Surrogate-model predictions

At the ML-estimated r²SCAN level, Zr diffusing interstitially in bixbyite Sc₂O₃ (+4 charge state) shows a migration barrier of 2.32 eV.